ML estimates for possibly hypothetical materials:

Fm-3m CaS(100) on P63mc ZnO(10-10) by ML-r2SCAN+rVV10 with HSE06 band edges => E_v(CaS) - E_v(ZnO) 0.75 eV
1L BiOCl/Y(10-10) interface by ML-r2SCAN+rVV10 => rigid work of separation 5.31 J m-2
Zr9Mo4O3 (P42/mnm) by ML-DFT (r2SCAN) => E_form -1.13 eV atom⁻¹
ZnIn2P4 (I-42d), at 300 kelvin by ML-r2SCAN+rVV10 => monoisotopic lattice thermal conductivity 10.2 W m⁻¹ K⁻¹
RbGdPdO3 (C2/m), Gd_Pd + Pd_Gd antisite pair, charge: 0 by ML-DFT (r2SCAN) => energy required to interchange two atoms on nearby lattice sites 3.09 eV
C6H8N6O4 (Cm) by ML-DFT (r2SCAN) => effective mass of electrons 5.9 m0
In0.75Ga0.25As0.625Sb0.375/In0.3125Al0.6875As0.625P0.375 on InP(001) by ML-HSE06 + SOC (remark: this method failed a lab check) => E_c(In0.3125Al0.6875As0.625P0.375) - E_c(In0.75Ga0.25As0.625Sb0.375) 0.64 eV
Li2Zn2Si2HgS7 (P2/m), zirconium atom occupying a sulfur lattice site by ML-r2SCAN with HSE06 band edges (remark: further charges may be stable) => (0/1−) acceptor level above the valence band 2.02 eV
AlTa3S6 (P6322) by ML-r2SCANh => ion-clamped dielectric constant 11.7
BaF2 (P42/mnm), diffusion of interstitial fluorine, ion charge: -1, path: the easiest by ML-r2SCAN on a learned potential's paths => migration energy barrier 0.33 eV
CaAgBi (F-43m) by ML-DFT (r2SCAN) (remark: without LO-TO splitting) => highest optical phonon frequency at Γ 161 cm^-1
ScAu2Si2 (P-3m1) by ML-DFT (r2SCAN) => bulk modulus K 118 GPa